Learned estimates of DFT results for real and hypothetical materials

ML-HSE06 hybrid DFT run on tetragonal BeRu2O6(100) slab (P42/mnm, no. 136), from the bulk band edges finished: ionization potential (IP) = 8.07 eV
ML-r2SCAN+rVV10 run on cubic MgNi3B(310) slab (Pm-3m, no. 221) finished: workfunction = 4.52 eV